Estimates for ideal, clean interfaces

Task: estimate the ML-predicted r2SCAN+rVV10 result for the Fm-3m indium monotelluride (111)/R-3m RbTmO2 (0001) interface (remark: this method failed a lab check: work of separation).
Answer: interfacial work of separation 0.49 J/m^2

Q: What does ML-predicted r2SCAN+rVV10 give for Pm-3m PrHg(111) on Pm-3m TaIr3(100)?
A: The interfacial work of separation is 3.76 J/m^2.

Task: estimate the ML-predicted r2SCAN+rVV10 result for the Pnma calcium zirconate (100)/I-42d CuBSe2 (101) interface.
Answer: interfacial work of separation 1.07 J/m^2

Task: estimate the ML-predicted r2SCAN+rVV10 result for the Pm-3m FeCo (110)/R-3m LiPb (10-11) interface.
Answer: interfacial work of separation 2.09 J/m^2

Q: What does ML-predicted r2SCAN+rVV10 give for the P42/mbc palladium(II) selenide (001)/I4/mmm tin(IV) fluoride (001) interface?
A: The interfacial work of separation is 0.31 J/m^2.

Q: What does ML-predicted r2SCAN+rVV10 give for the P63/mmc Ti2AlN (10-10)/Fm-3m cesium hydride (100) interface (remark: this method failed a lab check: work of separation)?
A: The interfacial work of separation is 0.49 J/m^2.

Q: What does ML-predicted r2SCAN+rVV10 give for Cmcm CrB(010) on I-42d MgGeAs2(100) (remark: this method failed a lab check: work of separation)?
A: The interfacial work of separation is 3.21 J/m^2.

Task: estimate the ML-predicted r2SCAN+rVV10 result for P63/mmc Nb2GaC(10-10) on Fm-3m ZrN(100).
Answer: interfacial work of separation 2.74 J/m^2

Q: What does ML-predicted r2SCAN+rVV10 give for the Pm-3m ScPt3 (111)/Pm-3m TiRu (111) interface?
A: The interfacial work of separation is 4 J/m^2.

Task: estimate the ML-predicted r2SCAN+rVV10 result for the P6322 nickel nitride (0001)/P4/mmm iron platinum (001) interface.
Answer: interfacial work of separation 4.65 J/m^2

Q: What does ML-predicted r2SCAN+rVV10 give for the Pbam Ti9Se2 (010)/Pm-3m TbZn (110) interface?
A: The interfacial work of separation is 2.36 J/m^2.

Q: What does ML-predicted r2SCAN+rVV10 give for the P4/mbm Hf3Ge2 (100)/Fm-3m lanthanum dihydride (110) interface?
A: The interfacial work of separation is 1.72 J/m^2.

Task: estimate the ML-predicted r2SCAN+rVV10 result for Fm-3m Fe3Al(100) on Fm-3m Al(110).
Answer: interfacial work of separation 3.62 J/m^2

Task: estimate the ML-predicted r2SCAN+rVV10 result for the P-3m1 hafnium disulfide (0001)/Pnma SrCaSi (001) interface.
Answer: interfacial work of separation 1.11 J/m^2

Task: estimate the ML-predicted r2SCAN+rVV10 result for Pm-3m ThRh3(100) on Pnma NiSi(111).
Answer: interfacial work of separation 5.25 J/m^2

Q: What does ML-predicted r2SCAN+rVV10 give for TiSi-terminated pentatitanium trisilicide (10−11) covered by lead (111) (remark: this method has passed no lab check, and failed one on pairs that react)?
A: The interfacial work of separation is 1.68 J/m^2.

Task: estimate the ML-predicted r2SCAN+rVV10 result for I-42d CaGeN2(100) on Fm-3m YN(100).
Answer: interfacial work of separation 1.4 J/m^2

Q: What does ML-predicted r2SCAN+rVV10 give for Al3Sc(111) on HfC(110) (rock salt structure) (remark: this method has passed no lab check, and failed one on pairs that react)?
A: The interfacial work of separation is 4 J/m^2.

Q: What does ML-predicted r2SCAN+rVV10 give for the Fm-3m calcium (111)/Pm-3m Ti3AlN (100) interface?
A: The interfacial work of separation is 1.52 J/m^2.

Q: What does ML-predicted r2SCAN+rVV10 give for the Cmcm CaTi2O4 (001)/Pca21 zirconia (100) interface (remark: this method failed a lab check: work of separation)?
A: The interfacial work of separation is 1.5 J/m^2.

Q: What does ML-predicted r2SCAN+rVV10 give for scandium diboride (10−11) covered by Cu3Au (111) (remark: this method has passed no lab check, and failed one on pairs that react)?
A: The interfacial work of separation is 2.87 J/m^2.

Q: What does ML-predicted r2SCAN+rVV10 give for the P-6m2 molybdenum phosphide (0001)/P42/mnm magnesium hydride (100) interface (remark: this method failed a lab check: work of separation)?
A: The interfacial work of separation is 2.32 J/m^2.

Q: What does ML-predicted r2SCAN+rVV10 give for the Fm-3m sodium bromide (100)/P-4m2 HgCdTe2 (001) [zincblende (100)] interface?
A: The interfacial work of separation is 0.21 J/m^2.

Q: What does ML-predicted r2SCAN+rVV10 give for the P-3m1 tantalum hemicarbide (0001)/P-421c tetrapalladium sulfide (100) interface?
A: The interfacial work of separation is 4.98 J/m^2.